Surrogate-model predictions

monoclinic HfO2, V_O-Cr_i pair by estimated HSE06 (remark: shallow levels aren't counted) → +1/0 level relative to the VBM 4.02 eV